Surrogate-model predictions for known or invented materials (not simulated directly)

Task: estimate the ML-r²SCAN result for largely disordered RuZr on amorphous HfO2 with 7 O/nm² between them (remark: a learned potential made the glass; this method failed a lab check).
Answer: effective gate work function φ_m,eff 3.9 eV

Q: What does ML-GGA-PBEsol give for the orthorhombic Ba3In2Ga2(112) surface (space group Immm)?
A: The work function is 2.9 eV.

Task: estimate the ML-r²SCAN result for tetragonal RaSrAlTaO6 (space group P4/nmm).
Answer: shear modulus 110 GPa

Q: What does ML-r²SCAN with HSE06 band edges give for a CoAl contact to Si(110) (remark: this method failed a lab check)?
A: The Schottky barrier Φ_n is 0.5 eV.

Q: What does an ML model of a dielectric-dependent hybrid+SOC give for the interface of BaxSr1−xHfO3 (x = 0.5) with BaTiO3, pseudomorphic on KTaO3(001) (remark: this method failed a lab check)?
A: The E_v(Ba0.5Sr0.5HfO3) - E_v(BaTiO3) is -0.7 eV.

Q: What does ML-HSEsol give for cubic LiNbRhTl (space group F-43m)?
A: The ΔE_f is -0.3 eV/atom.

Q: What does ML-r²SCAN give for monoclinic Ca6YTaGe3Au22 (space group Pm)?
A: The compression modulus is 96 GPa.

Task: estimate the ML-r²SCAN result for the monoclinic Mn6Fe7(201) surface (space group Cm).
Answer: work function 4.1 eV

Q: What does ML-r²SCAN with HSE06 band edges give for a Li_i center in orthorhombic SnO2 (space group Pbcn) (in the growth that favours it most) (remark: further charges may be stable)?
A: The defect formation energy E^f for a mid-gap Fermi level is -1.0 eV.

Task: estimate the ML-r²SCAN with hybrid band edges result for an a-Ti0.8La0.2O1.9 gate dielectric on SiGe3 (remark: a learned potential made the glass; this method failed a lab check).
Answer: conduction band offset (CBO, Ti0.8La0.2O1.9 relative to SiGe3) 1.1 eV

Task: estimate the ML-r²SCAN result for SrCa4Pd (space group Immm).
Answer: unscreened plasma frequency 2.8 eV

Task: estimate the ML-r²SCAN result for a neutral Vac_Fe center in hexagonal FeTa3Se6 (space group P6_322) (Fe-rich).
Answer: ΔE_f 0.1 eV

Task: estimate the ML-r²SCAN+U and HSE06 result for trigonal MgFeBiO4 (space group P31m).
Answer: low-frequency dielectric constant 18

Q: What does ML-r²SCAN+rVV10 give for a neutral Vac_Mg center in rhombohedral Mg4Zn2Se2SO3 (space group R-3m) (Mg-rich)?
A: The ΔE_f is 5.0 eV.

Q: What does ML-r²SCAN give for tetragonal Rh2CoPdCu2In2 (space group P-4m2)?
A: The ΔE_f is -0.2 eV/atom.

Task: estimate the ML-r²SCAN+rVV10 with HSE06 band edges result for the LiCl(001)/CuZn(110) interface.
Answer: Schottky barrier Φ_n 4.4 eV

Q: What does ML-r²SCAN give for orthorhombic Ti2IrCu (space group Cmcm)?
A: The unscreened plasma frequency is 2.8 eV.

Task: estimate the ML-HSE06 on a learned potential's paths result for Al_i migration in cubic Al8SbAsP6 (space group P-43m) (ion charge: 3, path: the easiest).
Answer: activation energy for migration 1.2 eV

Q: What does an ML model of the study of adsorption in HSE06 (starting from r²SCAN+rVV10's structures) give for the (001) surface of Cs5GeAs3 (space group Pnma)?
A: The E_ads of CO (HSE06) is -0.2 eV.

Q: What does ML-r²SCAN+U give for MnY3O5 (space group Cmcm) (at 300 K)?
A: The κ_lat without phonon-isotope scattering is 5 W m⁻¹ K⁻¹.

Task: estimate the ML-r²SCAN result for tetragonal Ca2CoNi3Ge4 (space group P-4m2).
Answer: ΔE_f -0.5 eV/atom

Q: What does ML-r²SCAN+rVV10 give for monolayer ZrS3 on Nb2CS2?
A: The rigid work of separation is 0.3 J m⁻².

Q: What does ML-HSE give for the orthorhombic Bi2ZrSnS6(120) surface (space group Pmn2_1) (from the bulk band edges)?
A: The VBM depth below vacuum is 5.7 eV.

Task: estimate the ML-r²SCAN+rVV10 result for bilayer MgS2 (remark: this method failed a lab check).
Answer: reversible work of separation per unit interface area 0.31 J m⁻²